## C2Cr2Nb in P-3m1, (01-12)-oriented surface
an ML model of the study of adsorption in HSE06 (starting from r2SCAN's structures) results
E_ads of OH (HSE06): -0.98 eV

## BiLu2O2 in I4/mmm, (103)-oriented surface
an ML model of the study of adsorption in HSE06 (starting from r2SCAN's structures) results
HSE06 ΔE_ads(Cl): -1.96 eV

## GePd6Sc in Fm-3m, (111)-oriented surface
ML-RPBE results
RPBE-calculated adsorption energy E_ads for CO: -1.38 eV

## CuIn15P8Sb8 in C2, (110)-oriented surface
ML-RPBE results
ΔE_S (RPBE): -0.29 eV

## AsNiO4 in Fm-3m, (110)-oriented surface
an ML model of the study of adsorption in HSE06+D4 (starting from r2SCAN's structures) results
HSE06-D4 Ead of H: -2.34 eV

## Rh2Sc3Y in Pmc21, (010)-oriented surface
ML-BEEF-vdW, on RPBE's structures results
energy of adsorption Ead of sulfur at the BEEF-vdW level: -3.39 eV

## C3Ta2 in C2/m, (110)-oriented surface
ML-RPBE results
ΔE_S (RPBE): -1.30 eV

## Ag3Li in I4/mmm, (101)-oriented surface
ML-r2SCAN results
meta-GGA (r2SCAN) adsorption energy for *O: 0.20 eV

## Ru5Sr in P6/mmm, (10-10)-oriented surface
ML-RPBE results
RPBE-calculated adsorption energy E_ads for OH: -1.20 eV

## Sn2P2F in I4/mmm, (112) surface
ML-RPBE results
ΔE_O (RPBE): 0.40 eV

## CuLaSb in P63/mmc, (0001)-oriented surface
ML-RPBE results
RPBE-calculated adsorption energy E_ads for OH: -2.17 eV

## LaAlO3 in C2/m, (100) surface
an ML model of the study of adsorption in HSE06+D4 (starting from r2SCAN's structures) results
energy of adsorption of NH3 from the D4-corrected HSE06 hybrid functional: -0.70 eV